{"compound": "largely disordered MoTl/zirconia stack", "method": "ML-r²SCAN", "remark": "a learned potential made the glass", "unrelaxed work of separation [J/m²]": 0.95}
{"compound": "TcNi/silica stack", "method": "ML-r²SCAN", "remark": "a learned potential made the glass", "unrelaxed work of separation [J/m²]": 0.86}
{"compound": "Ta3Bi/zirconia stack", "method": "ML-r²SCAN", "remark": "a learned potential made the glass", "unrelaxed work of separation [J/m²]": 0.85}
{"compound": "Mo3In on amorphous ZrO2", "method": "ML-r²SCAN", "remark": "a learned potential made the glass", "unrelaxed work of separation [J/m²]": 1.13}
{"compound": "TaW/alumina stack", "method": "ML-r²SCAN", "remark": "a learned potential made the glass", "unrelaxed work of separation [J/m²]": 2.92}
{"compound": "Au3Sr on amorphous HfO2", "method": "ML-r²SCAN", "remark": "a learned potential made the glass", "unrelaxed work of separation [J/m²]": 1.72}
{"compound": "crystalline Cr3Nb/zirconia stack, with 7 O/nm² at the interface", "method": "ML-r²SCAN", "remark": "a learned potential made the glass", "unrelaxed work of separation [J/m²]": 2.93}
{"compound": "IrOs/hafnium oxide stack", "method": "ML-r²SCAN", "remark": "a learned potential made the glass", "unrelaxed work of separation [J/m²]": 2.15}
{"compound": "MgNb on amorphous HfO2", "method": "ML-r²SCAN", "remark": "a learned potential made the glass", "unrelaxed work of separation [J/m²]": 1.93}
{"compound": "crystalline Ta3Hf/alumina stack, with 2 O/nm² at the interface", "method": "ML-r²SCAN", "remark": "a learned potential made the glass", "unrelaxed work of separation [J/m²]": 2.83}
{"compound": "largely disordered Zr3Tc/zirconia stack", "method": "ML-r²SCAN", "remark": "a learned potential made the glass", "unrelaxed work of separation [J/m²]": 4.31}
{"compound": "largely disordered AlNi/alumina stack", "method": "ML-r²SCAN", "remark": "a learned potential made the glass", "unrelaxed work of separation [J/m²]": 2.03}
{"compound": "Mo3Sc/zirconia stack", "method": "ML-r²SCAN", "remark": "a learned potential made the glass", "unrelaxed work of separation [J/m²]": 3.87}
{"compound": "IrTc/zirconia stack", "method": "ML-r²SCAN", "remark": "a learned potential made the glass", "unrelaxed work of separation [J/m²]": 2.54}
{"compound": "largely disordered LaMo/alumina stack", "method": "ML-r²SCAN", "remark": "a learned potential made the glass", "unrelaxed work of separation [J/m²]": 3.41}
{"compound": "Pd3Cu/zirconia stack, with 2 O/nm² at the interface", "method": "ML-r²SCAN", "remark": "a learned potential made the glass", "unrelaxed work of separation [J/m²]": 1.91}